# Machine-learning estimates for possibly hypothetical materials (not simulated directly)

With ML-DFT-HSE06, we obtain for InBO$_{2}$Se(100) (Cmc2$_{1}$) (from the bulk band edges) an ionisation energy of 6.23 eV.

With ML-DFT-HSE06, we obtain for MgCuNaTe$_{2}$(11$\bar{2}$0) (P3m1) (from the bulk band edges) an ionisation energy of 4.61 eV.